Properties predicted by machine learning (not simulated directly):

Calculations on WC-type MoP (0001) deposited on cubic ZnS (110) with ML-r²SCAN+rVV10 (remark: this method failed a lab check) yield a work of separation of 2.44 J/m². With ML-r²SCAN+rVV10, we obtain for F-43m AlAs(110) on C2/m In2Si2O7(110) (remark: this method failed a lab check) a work of separation of 1.39 J/m². Calculations on Pm-3m FeCo(110) on P63/mmc BN(0001) with ML-r²SCAN+rVV10 (remark: this method failed a lab check) yield a work of separation of 0.48 J/m². Calculations on cubic CeO$_2$ (111) deposited on CaFe2O4-type SrIn$_2$O$_4$ (100) with ML-r²SCAN+rVV10 (remark: this method failed a lab check) yield a work of separation of 1.41 J/m². With ML-r²SCAN+rVV10, we obtain for tetragonal CdZnTe$_2$ (100) [zincblende (110)] deposited on cubic SrS (100) (remark: this method failed a lab check) a work of separation of 0.34 J/m². With ML-r²SCAN+rVV10, we obtain for cubic GaSb (110) deposited on rhombohedral NaNO$_3$ (10$\bar{1}$1) (remark: this method failed a lab check) a work of separation of 0.20 J/m². With ML-r²SCAN+rVV10, we obtain for SiC (100) (F$\bar{4}$3m) deposited on hexagonal ScTe (10$\bar{1}$1) (remark: this method failed a lab check) a work of separation of 3.46 J/m². With ML-r²SCAN+rVV10, we obtain for tetragonal PdSe (001) deposited on cubic HfPdSn (110) (remark: this method failed a lab check) a work of separation of 2.43 J/m². With ML-r²SCAN+rVV10, we obtain for fcc Al (111) deposited on cubic Nb$_3$Ge (111) (remark: this method failed a lab check) a work of separation of 3.38 J/m². With ML-r²SCAN+rVV10, we obtain for P63/mmc PdTe(10-10) on Pm-3n V3Si(110) (remark: this method failed a lab check) a work of separation of 3.58 J/m². Calculations on P63/mmc La(0001) on I4/mmm BaO2(001) with ML-r²SCAN+rVV10 (remark: this method failed a lab check) yield a work of separation of 6.05 J/m². With ML-r²SCAN+rVV10, we obtain for rock-salt MgO (100) deposited on tetragonal LaOF (001) (remark: this method failed a lab check) a work of separation of 0.86 J/m². Calculations on tetragonal CdZnTe$_2$ (112) [zincblende (110)] deposited on monoclinic Ta$_2$O$_5$ (100), fit 2 with ML-r²SCAN+rVV10 (remark: this method failed a lab check) yield a work of separation of 0.34 J/m². With ML-r²SCAN+rVV10, we obtain for TiO$_2$ (110) (P4$_2$/mnm) deposited on cubic CdSe (100) (remark: this method failed a lab check) a work of separation of 0.43 J/m². Calculations on F-43m BeSe(110) on P63/m Si3N4(11-20) with ML-r²SCAN+rVV10 (remark: this method failed a lab check) yield a work of separation of 1.55 J/m². Calculations on R-3m RbHoS2(0001) on Pnma Na2S5(011) with ML-r²SCAN+rVV10 (remark: this method failed a lab check) yield a work of separation of 0.37 J/m². With ML-r²SCAN+rVV10, we obtain for Pm-3m KMgF3(100) on Pm-3m SrTl(100) (remark: this method failed a lab check) a work of separation of 0.76 J/m². Calculations on tetragonal ZnCN$_2$ (110) deposited on tetragonal SnO$_2$ (100) with ML-r²SCAN+rVV10 (remark: this method failed a lab check) yield a work of separation of 0.83 J/m². With ML-r²SCAN+rVV10, we obtain for I-42d AgInS2(101) on Pbca HfO2(010) (remark: this method failed a lab check) a work of separation of 1.00 J/m². Calculations on P42/mbc PdSe(110) on P-1 Fe3Al2Si3(001) with ML-r²SCAN+rVV10 (remark: this method failed a lab check) yield a work of separation of 2.38 J/m². Calculations on hexagonal Sm (0001) deposited on tetragonal AgAlS$_2$ (101) with ML-r²SCAN+rVV10 (remark: this method failed a lab check) yield a work of separation of 2.23 J/m². With ML-r²SCAN+rVV10, we obtain for cubic V$_3$Ge (110) deposited on orthorhombic ZrGeTe$_4$ (010) (remark: this method failed a lab check) a work of separation of 2.64 J/m². Calculations on monoclinic Pt$_6$Si$_5$ (001) deposited on cubic NaCl (100) with ML-r²SCAN+rVV10 (remark: this method failed a lab check) yield a work of separation of 0.41 J/m². With ML-r²SCAN+rVV10, we obtain for Fdd2 PtF4(100) on I41/a SrMoO4(001) (remark: this method failed a lab check) a work of separation of 0.89 J/m².